- MoAlP$_2$ (No. 194): ML-r2SCAN shear-wave speed c$_s$ 4.3 km/s
- Nb$_2$FeOsSb$_2$ (No. 160), temperature: 300 K: ML-r2SCAN lattice thermal conductivity 19 W m⁻¹ K⁻¹
- NaIrPbH$_6$ (No. 216), substitutional Pm impurity at the Ir site, defect formation energy minimized over growth conditions: ML-r2SCAN+rVV10 with HSE06 band edges (remark: further charges may be stable) formation energy (charge 0, Fermi level at VBM) 3.4 eV
- Sr2Al8Co12Pd5Pt9 (I-42d): ML-r2SCAN ratio of absorption cross-section to particle volume for a small sphere suspended in water at wavelengths of 700 to 1350 nm 4.5 μm²/μm³